# Machine-learning estimates

According to ML-r²SCAN, the Ti$_2$Sc$_2$O$_7$ (110) surface (Fd$\bar{3}$m) (from the bulk band edges) has an ionization potential (IP) of 6.5 eV.

According to ML-r2SCAN+U, FeLiSi$_2$Se$_6$ (C2/c) has an electron band mass of 7 m0.

At the ML-r²SCAN level, WTiMgO$_6$ (C2/c) shows an electron band mass of 4 m0.

At the ML-r²SCAN level, the Ca$_3$Ga$_2$Ge$_2$Pt$_2$ (310) surface (P222$_1$) shows a surface formation energy of 1.0 J/m^2.

At the ML-r²SCAN level, Pt$_3$RhFe$_4$ (I4/mmm) shows an ω$_p$ of 5.3 eV.

According to ML-r²SCAN, LiRbO (Pmm2) has a r2SCAN-calculated ε$_{inf}$ of 3.0.

At the ML-r²SCAN level, Co$_2$Zr$_2$EuGe$_2$H$_4$ (Cmcm) shows a rigidity modulus of 69 GPa.

According to ML-HSE06, the (01-12) surface of ZnTiF6 (R-3) (from the bulk band edges) has an ionization potential (IP) of 11.5 eV.

According to ML-r²SCAN, Cu$_3$GeTe$_2$ (P6$_3$/mmc) has a rigidity modulus of 15 GPa.

According to ML-r2SCAN+rVV10, amorphous As35Si14Se51 (remark: a learned potential made the glass) has a ρ of 3.9 g/cm³.

According to ML-r²SCAN, the interchange of one P atom and one Rb atom in SrRbPS$_4$ (P2$_1$/m) (charge: 0) has a formation energy of a close antisite pair of 4.4 eV.

According to ML-r²SCAN, dilute-limit Al incorporation in rhenium (Re) (P4$_1$32) has an impurity solution energy relative to its pure element of -0.4 eV.

At the ML-r²SCAN level, the Sn$_3$CuLa$_2$ (010) surface (Cm) shows a workfunction of 3.7 eV.

According to ML-r2SCAN with hybrid band edges, an a-Se$_{0.8}$Sc$_{0.2}$O$_{1.9}$/GaN stack (remark: a learned potential made the glass; this method failed a lab check) has a conduction band lineup (insulator measured from the semiconductor) of 2.0 eV.

According to ML-r2SCAN on a learned potential's paths, Se migration by the interstitial mechanism in Zr9W4Se (Immm) (path: the easiest) has an E$_{mig}$ of 1.9 eV.

At the ML-r²SCAN level, In$_2$IrRh (P4/mmm) shows a rigidity modulus of 65 GPa.

According to ML-r2SCAN+rVV10, the Ir$_2$SrAs$_2$ (103) surface (I4/mmm) has a surface formation energy of 0.8 J/m^2.

At the ML-r2SCAN+rVV10 level, Al$_3$MnN$_4$ (P$\bar{4}$m2) shows a compression modulus of 199 GPa.

According to ML-r2SCAN with HSE06 band edges, Ta5Sb4 on 3C-SiC(001) (remark: this method failed a lab check) has an n-type Schottky barrier of 0.4 eV.

According to ML-r2SCAN with hybrid band edges, an a-Ru$_{0.9}$Lu$_{0.1}$O$_{1.95}$/4H-SiC stack (remark: a learned potential made the glass; this method failed a lab check) has a conduction band lineup (insulator measured from the semiconductor) of -0.4 eV.

At the ML-r2SCAN with hybrid band edges level, an a-Sc$_2$Zr$_2$O$_7$/GaN stack (remark: a learned potential made the glass; this method failed a lab check) shows a conduction band lineup (insulator measured from the semiconductor) of 1.5 eV.

At the ML-r2SCAN+rVV10 level, the ordered MgTe$_{0.5}$Se$_{0.5}$ (11$\bar{2}$0) surface (R3m) shows an ionization potential (IP) of 6.0 eV.

At the ML-r2SCAN+rVV10 level, Y$_5$P$_4$F (I4) shows a compression modulus of 88 GPa.

At the ML-r2SCAN with HSE06 band edges level, a Ga-site vacancy in gallium orthophosphate (GaPO$_4$) (P2$_1$/m) (growth conditions most conducive to defect formation) (remark: further charges may be stable) shows a defect formation energy at mid-gap of 3.7 eV.

According to ML-r2SCAN+rVV10 with HSE06 band edges, P2$_1$/c Bi$_2$O$_3$(11$\bar{1}$)/I$\bar{4}$2d CuAlSe$_2$(110) has a valence band lineup (film measured from the substrate) of -1.2 eV.

At the ML-r²SCAN level, HMg$_2$Os$_9$ (R$\bar{3}$m) shows an estimated energy band gap of 0.0 eV.

At the ML-DD-RSH-CAM level, Ni on Ti's site in TiS2 (R-3m) (remark: further charges may be stable) shows a trap level E$_t$ − E$_v$ (1-/0) of 0.2 eV.

According to ML-r2SCAN+rVV10, the single-layer MoSSe (Se side down)/As(01$\bar{1}$2) interface has an unrelaxed work of adhesion of 0.4 J/m^2.

According to ML-r2SCAN with HSE06 band edges, Be incorporated on the B sublattice in magnesium pyroborate (Mg$_2$B$_2$O$_5$) (P$\bar{1}$) (remark: further charges may be stable) has a trap level E$_t$ − E$_v$ (0/1+) of 0.7 eV.

At the ML-r2SCAN+rVV10 level, melt-quenched amorphous (La$_2$O$_3$)$_{0.57}$(Al$_2$O$_3$)$_{0.22}$(Ta$_2$O$_5$)$_{0.21}$ (remark: a learned potential made the glass) shows an elastic modulus of 90 GPa.

At the ML-r2SCAN with hybrid band edges level, an a-Sc$_{0.6}$La$_{0.4}$O$_{1.5}$/InAlAs$_2$ stack (remark: a learned potential made the glass; this method failed a lab check) shows a conduction band lineup (insulator measured from the semiconductor) of 1.9 eV.

According to ML-r2SCAN+rVV10, melt-quenched amorphous C$_{52}$H$_{40}$B$_8$ (ρ = 2.076 g/cm³) (remark: a learned potential made the glass) has a formation energy of 0.2 eV atom⁻¹.